compound  theory  remark  result
interface of Zn0.125Mg0.875S0.6875Se0.3125 with ZnSe, pseudomorphic on MgS(001)  ML-HSE06 with spin–orbit coupling  this method failed a lab check  barrier height for electrons going from Zn0.125Mg0.875S0.6875Se0.3125 to ZnSe -0.37 eV
Al0.375Ga0.625As0.8125P0.1875/In0.75Al0.25P on InP(001)  ML-HSE06 with spin–orbit coupling  this method failed a lab check  barrier height for electrons going from Al0.375Ga0.625As0.8125P0.1875 to In0.75Al0.25P 0.01 eV
interface of Ge with ZnS, pseudomorphic on Si0.75Ge0.25(001)  ML-HSE06 with spin–orbit coupling  this method failed a lab check  barrier height for electrons going from Ge to ZnS 0.08 eV
interface of In0.75Ga0.25As0.4375P0.5625 with InAlAs (In content 75%), pseudomorphic on AlSb(001)  ML-HSE06 with spin–orbit coupling  this method failed a lab check  barrier height for electrons going from In0.75Ga0.25As0.4375P0.5625 to In0.75Al0.25As 0.06 eV
interface of Al0.5Ga0.5As0.875Sb0.125 with SiGe (Ge content 53.125%), pseudomorphic on Ge(110)  ML-HSE06 with spin–orbit coupling  this method failed a lab check  barrier height for electrons going from Al0.5Ga0.5As0.875Sb0.125 to Si0.46875Ge0.53125 -0.33 eV
interface of Zn0.8125Mg0.1875Se0.4375Te0.5625 with InAlAs (In content 50%), pseudomorphic on InP(001)  ML-HSE06 with spin–orbit coupling  this method failed a lab check  barrier height for electrons going from Zn0.8125Mg0.1875Se0.4375Te0.5625 to In0.5Al0.5As -0.43 eV
interface of Zn0.375Mg0.625S0.5625Te0.4375 with AlAs0.625P0.125Sb0.25, pseudomorphic on Zn0.375Cd0.625Se(001)  ML-HSE06 with spin–orbit coupling  this method failed a lab check  barrier height for electrons going from Zn0.375Mg0.625S0.5625Te0.4375 to AlAs0.625P0.125Sb0.25 -0.26 eV
interface of In0.125Ga0.875As0.25Sb0.75 with GaSb, pseudomorphic on InAs(001)  ML-HSE06 with spin–orbit coupling  this method failed a lab check  barrier height for electrons going from In0.125Ga0.875As0.25Sb0.75 to GaSb 0.34 eV
interface of GaAs with GaP, pseudomorphic on GaAs(001)  ML-HSE06 with spin–orbit coupling  this method failed a lab check  barrier height for electrons going from GaAs to GaP 0.02 eV
interface of InGaP (In content 12.5%) with GaAsP (P content 93.75%), pseudomorphic on InAs(001)  ML-HSE06 with spin–orbit coupling  this method failed a lab check  barrier height for electrons going from In0.125Ga0.875P to GaAs0.0625P0.9375 -0.07 eV
Al0.625Ga0.375P/Al0.875Ga0.125As on GaAs(110)  ML-HSE06 with spin–orbit coupling  this method failed a lab check  barrier height for electrons going from Al0.625Ga0.375P to Al0.875Ga0.125As 0.19 eV
interface of AlGaAs (Al content 43.75%) with AlAs, pseudomorphic on In0.375Ga0.625As(001)  ML-HSE06 with spin–orbit coupling  this method failed a lab check  barrier height for electrons going from Al0.4375Ga0.5625As to AlAs -0.12 eV
Ge0.9375Sn0.0625/GaAs0.875P0.125 on Zn0.625Cd0.375Se(001)  ML-HSE06 with spin–orbit coupling  this method failed a lab check  barrier height for electrons going from Ge0.9375Sn0.0625 to GaAs0.875P0.125 0.20 eV
interface of SiSn (Sn content 6.25%) with SiGe (Ge content 28.125%), pseudomorphic on Si0.375Ge0.625(001)  ML-HSE06 with spin–orbit coupling  this method failed a lab check  barrier height for electrons going from Si0.9375Sn0.0625 to Si0.71875Ge0.28125 0.10 eV
Al0.3125Ga0.6875Sb/In0.875Al0.125As on InP(001)  ML-HSE06 with spin–orbit coupling  this method failed a lab check  barrier height for electrons going from Al0.3125Ga0.6875Sb to In0.875Al0.125As -0.93 eV
interface of Zn0.625Mg0.375S0.6875Te0.3125 with ZnMgSe (Zn content 68.75%), pseudomorphic on GaAs(001)  ML-HSE06 with spin–orbit coupling  this method failed a lab check  barrier height for electrons going from Zn0.625Mg0.375S0.6875Te0.3125 to Zn0.6875Mg0.3125Se -0.14 eV
interface of InAlAs (In content 37.5%) with GaSb, pseudomorphic on InAs0.5P0.5(001)  ML-HSE06 with spin–orbit coupling  this method failed a lab check  barrier height for electrons going from In0.375Al0.625As to GaSb 0.25 eV
interface of SiGe (Ge content 43.75%) with Si0.65625Ge0.25Sn0.09375, pseudomorphic on Ge(110)  ML-HSE06 with spin–orbit coupling  this method failed a lab check  barrier height for electrons going from Si0.5625Ge0.4375 to Si0.65625Ge0.25Sn0.09375 -0.02 eV
AlAs0.3125P0.6875/In0.0625Al0.375Ga0.5625As0.125P0.875 on AlAs(001)  ML-HSE06 with spin–orbit coupling  this method failed a lab check  barrier height for electrons going from AlAs0.3125P0.6875 to In0.0625Al0.375Ga0.5625As0.125P0.875 0.22 eV
interface of AlGaAs (Al content 68.75%) with InAlAs (In content 62.5%), pseudomorphic on In0.875Al0.125As(001)  ML-HSE06 with spin–orbit coupling  this method failed a lab check  barrier height for electrons going from Al0.6875Ga0.3125As to In0.625Al0.375As -0.35 eV
interface of InAsP (P content 93.75%) with InAlAs (In content 18.75%), pseudomorphic on In0.625Al0.375As(001)  ML-HSE06 with spin–orbit coupling  this method failed a lab check  barrier height for electrons going from InAs0.0625P0.9375 to In0.1875Al0.8125As 0.50 eV
interface of AlGaAs (Al content 43.75%) with Al0.125Ga0.875As0.25P0.75, pseudomorphic on GaAs(001)  ML-HSE06 with spin–orbit coupling  this method failed a lab check  barrier height for electrons going from Al0.4375Ga0.5625As to Al0.125Ga0.875As0.25P0.75 -0.24 eV
interface of HgMgTe (Hg content 62.5%) with ZnCdTe (Zn content 6.25%), pseudomorphic on CdTe(001)  ML-HSE06 with spin–orbit coupling  this method failed a lab check  barrier height for electrons going from Hg0.625Mg0.375Te to Zn0.0625Cd0.9375Te 0.44 eV
interface of InGaP (In content 81.25%) with InAlP (In content 56.25%), pseudomorphic on In0.625Ga0.375As(001)  ML-HSE06 with spin–orbit coupling  this method failed a lab check  barrier height for electrons going from In0.8125Ga0.1875P to In0.5625Al0.4375P 0.36 eV